Machine-learning estimates, not calculations

Q: What does ML-estimated r2SCAN+rVV10 give for Ni3Si(100) deposited on Nb4N5(001)?
A: The work of interfacial separation is 3.25 J/m².

Task: estimate the ML-estimated r2SCAN+rVV10 result for MgPd(110) deposited on BiGaO3(001) (remark: this method failed a lab check: work of separation).
Answer: work of interfacial separation 1.35 J/m²